Provenance: each value below was estimated by a machine-learned model emulating the named method, and none was calculated or measured. Some random noise has been added.

Surrogate r2SCAN | Ca(111) deposited over 2.9e14 atoms/cm² of H on N-ended Ta2N(11-21) (ε-Fe2N structure) (remark: not checked against measurements) | work of separation (relaxed, with the impurity staying on whichever surface gives the lower energy) | 2.0 J/m²
When the Ag_i defect as a nearest neighbour of the P_Si substitutional defect in SiGe is treated with surrogate HSE06, the binding energy (drop in energy from two distant neutral defects to one neutral pair) is -0.23 eV.
The surrogate HSE06 data give the binding energy (neutral pair relative to its separate neutral parts, positive if bound) for a defect pair in θ-Al2O3 with interstitial N next to the O interstitial as 2.8 eV.
Note on C occupying one Si site at the boundary between Si(110) and a film of NiP3 (remark: an idealized interface): segregation energy with surrogate r2SCAN is about 0.1 eV.
